1. ordered Zn0.5Cd0.5Te (I-42d, tetragonal), (211) surface plane, from the bulk band edges: ML-r2SCAN+rVV10 electron affinity (EA) 3.97 eV
2. La3CoGa3 (C2/m, monoclinic): ML-DFT-r2SCAN second-order elastic constant C13 32 GPa
3. AgBiCS3 (P21/m, monoclinic): ML-r2SCAN+rVV10 second-order elastic constant C11 49 GPa
4. MnTi4PbO12 (P42/m, tetragonal): ML-r2SCAN+U Young's modulus 166 GPa
5. EuNi2Al2 (C2/m, monoclinic): ML-r2SCAN+U mean-field critical temperature 54 K
6. Sr2Ti7F (P-4m2, tetragonal): ML-DFT-r2SCAN Im ε_inter at ħω = 0.75 eV 38.3
7. TcN2 (technetium dinitride) (P21/c, monoclinic): ML-DFT-r2SCAN atomic volume 8.96 Å^3/atom
8. SrAu12Mg6 (R-3m, rhombohedral): ML-DFT-r2SCAN N(E_F) including spin-orbit coupling 0.309 per eV per atom
9. PtCuZn2 (P4/mmm, tetragonal): ML-DFT-PBEsol atomic volume 13.2 Å^3/atom
10. Mn3NiS6 (R3, rhombohedral): ML-DFT-r2SCAN bulk modulus 78 GPa
11. AsPPbBrO3 (Pmn21, orthorhombic): ML-DFT-r2SCAN T_D 198 K
12. La2Au4BSi3 (P-4m2): ML-DFT-r2SCAN Young's modulus 131 GPa
13. HfIn3Ge8 (R3m, rhombohedral): ML-DFT-r2SCAN Debye velocity 2.26 km/s
14. Sc5Mn5Ga6 (Cmmm, orthorhombic): ML-DFT-r2SCAN v_F,rms 2.01 ×10⁵ m/s
15. YScS2O8F2 (Cm, monoclinic): ML-DFT-r2SCAN ratio of bulk modulus to shear modulus 1.98
16. amorphous Hf53Zr24Sc12Y11 oxynitride with 13% N: ML-r2SCAN with HSE06's shift (remark: a learned potential made the glass; this method failed a lab check) n at 633 nm 2.207
17. ScPt2Si (Cmcm): ML-DFT-r2SCAN formation enthalpy with spin-orbit coupling -1.19 eV/atom
18. amorphous Al0.67Y0.23P0.06Si0.04O1.58: ML-r2SCAN+rVV10 (remark: a learned potential made the glass) average bond length 1.940 Å
19. La3B3Pd2Rh17 (P2/m, monoclinic): ML-DFT-r2SCAN reflectance at 550 nm 63.7 %
20. Rb2TiGe3O9 (P63/m, hexagonal), 300 K: ML-DFT-r2SCAN C_V 2.11 MJ/(m³ K)
21. RbLiGdF6 (Cc): ML-r2SCAN shifted to the HSE06 gap direct absorption edge (α = 1 μm⁻¹) 2.70 eV
22. CaAgAlF6 (P-31c): ML-DFT-r2SCAN Poisson's ratio ν 0.356
23. Sr2MgGaN (P4/mmm, tetragonal): ML-DFT-r2SCAN Im ε_inter at ħω = 5 eV 3.82
24. ScZnSi (P63/mmc): ML-DFT-r2SCAN Im ε_inter at ħω = 1 eV 22.4
25. BaSr2In2O6 (C2/m, monoclinic): ML-DFT-r2SCAN predicted dE_g/d ln V -3.29 eV
26. FrRb2CeI8 (P2/m, monoclinic): ML-r2SCAN+rVV10 μ_0M 0.013 T
27. Li4YbAlH9 (Pc, monoclinic): ML-DFT-r2SCAN electron density-of-states effective mass 1.20 mₑ
28. Sr6BeSi6O18 (P1, triclinic): ML-DFT-r2SCAN T_D 470 K
29. Ho2Ru3Sn5 (Ibam): ML-DFT-r2SCAN percentage of solar radiation absorbed by an opaque slab 51.5 %
30. YMnNi2Zn4 (R-3m, rhombohedral): ML-DFT-r2SCAN density of states at the Fermi energy 0.484 per eV per atom
31. KNaBTaO5 (P4/nmm, tetragonal): ML-DFT-r2SCAN largest gap in the phonon spectrum 159 cm-1
32. Co13Sc3 (Amm2, orthorhombic): ML-DFT-r2SCAN magnetic moment per atom 1.212 μB per atom